Mg6 O8 Sn1 in Fm-3m by ML-r²SCAN -> elastic constant (C11) 250 GPa
Ag1 F2 Ti1 in R-3m by ML-r²SCAN -> elastic constant (C11) 125 GPa